Surrogate-model predictions

Calculations on the Ti_Al-Li_i pair in alpha-Al2O3 (R-3c) with ML-HSE06 (remark: shallow levels aren't counted) yield a +2/+1 ionization level above the VBM of 3.57 eV. With ML-estimated HSE06, we obtain for a Li_i interstitial beside a Ba_Zr substitution in monoclinic ZrO2 (P21/c) a complex binding energy, Ba_Zr(0) + Li_i(+1) → Ba_Zr–Li_i(+1) of 0.39 eV. Calculations on substitutional La on the Hf site next to a single Ba atom replacing Hf in monoclinic HfO2 with estimated HSE06 (remark: shallow levels aren't counted) yield a 0/-1 level relative to the VBM of 0.93 eV.